Estimated by a model fitted to DFT

Calculations on As on O's site next to a vacancy of Si in ZrSiO4 (space group I41/amd) with estimated HSE06 yield an E_bind (As(O) (q = 0) + V(Si) (q = -1) → (As(O)–V(Si)) (q = -1), positive = bound) of 5.85 eV.
Calculations on a pair made of a substitutional nitrogen impurity at the carbon site and a substitutional chlorine impurity at the carbon site (N(C)–Cl(C)) in 4H-carborundum (space group P63mc, hexagonal) with surrogate HSE06 yield an E_bind (Cl(C) (q = 0) + N(C) (q = +1) → (Cl(C)–N(C)) (q = +1), positive = bound) of 0.28 eV.